Neural-network predictions (not calculations).

Q: What does ML-r2SCAN+U give for Sr$_5$BiMg$_2$O$_{10}$ (I4/mmm, tetragonal)?
A: The resistivity–mean free path product along the worst axis is 194 ×10⁻¹⁶ Ω m².

Q: What does ML-r2SCAN+rVV10 give for La$_{12}$Sn$_3$Te$_3$Ir$_2$Se$_4$ (I$\bar{4}$m2, tetragonal)?
A: The resistivity–mean free path product along the worst axis is 95 ×10⁻¹⁶ Ω m².

Task: estimate the ML-r2SCAN meta-GGA result for Hf2TiOs3 (P4/mmm).
Answer: resistivity–mean free path product along the worst axis 27.3 ×10⁻¹⁶ Ω m²

Q: What does ML-r2SCAN meta-GGA give for ScFeNiGe$_2$ (I$\bar{4}$m2, tetragonal)?
A: The resistivity–mean free path product along the worst axis is 26.6 ×10⁻¹⁶ Ω m².

Q: What does ML-r2SCAN meta-GGA give for Y$_3$RuRh$_2$ (Cmmm, orthorhombic)?
A: The resistivity–mean free path product along the worst axis is 16.4 ×10⁻¹⁶ Ω m².

Task: estimate the ML-r2SCAN meta-GGA result for WTiGe (P$\bar{6}$2m, hexagonal).
Answer: resistivity–mean free path product along the worst axis 31.2 ×10⁻¹⁶ Ω m²

Q: What does ML-r2SCAN meta-GGA give for Sc$_6$YGa$_2$ (P$\bar{6}$2m, hexagonal)?
A: The resistivity–mean free path product along the worst axis is 76 ×10⁻¹⁶ Ω m².

Q: What does ML-r2SCAN meta-GGA give for In$_2$Ga$_3$Sn (C2/c, monoclinic)?
A: The resistivity–mean free path product along the worst axis is 11.1 ×10⁻¹⁶ Ω m².

Task: estimate the ML-r2SCAN meta-GGA result for Cr$_5$GeB$_2$ (I4/mcm, tetragonal).
Answer: resistivity–mean free path product along the worst axis 55 ×10⁻¹⁶ Ω m²

Q: What does ML-r2SCAN meta-GGA give for AgGeCuO$_6$ (C2/c, monoclinic)?
A: The resistivity–mean free path product along the worst axis is 358 ×10⁻¹⁶ Ω m².

Task: estimate the ML-r2SCAN meta-GGA result for FeB$_2$PdPtRh (Cmcm, orthorhombic).
Answer: resistivity–mean free path product along the worst axis 29.0 ×10⁻¹⁶ Ω m²

Q: What does ML-r2SCAN meta-GGA give for ZrVBa2As4 (P2/m)?
A: The resistivity–mean free path product along the worst axis is 99 ×10⁻¹⁶ Ω m².

Task: estimate the ML-r2SCAN meta-GGA result for BaCa$_3$Ge$_2$ (C2/m, monoclinic).
Answer: resistivity–mean free path product along the worst axis 187 ×10⁻¹⁶ Ω m²

Task: estimate the ML-r2SCAN meta-GGA result for Sc$_4$Ti$_3$WN$_8$ (Pmmn, orthorhombic).
Answer: resistivity–mean free path product along the worst axis 25.5 ×10⁻¹⁶ Ω m²

Task: estimate the ML-r2SCAN meta-GGA result for Tb$_2$Ag$_2$Sn (P4/mbm, tetragonal).
Answer: resistivity–mean free path product along the worst axis 31.1 ×10⁻¹⁶ Ω m²

Q: What does ML-r2SCAN meta-GGA give for MnGe$_5$Au$_6$ (Cmmm, orthorhombic)?
A: The resistivity–mean free path product along the worst axis is 14.6 ×10⁻¹⁶ Ω m².